Estimates for ideal, clean interfaces

cubic LaMg3(111)/hexagonal TaB2(0001) interface
functional: ML-r2SCAN+rVV10
work of separation W_sep: 3.73 J/m²